CsMgGaBr<sub>6</sub> (space group No. 74) / ML-HSE06 hybrid DFT / estimated band gap: 3.18 eV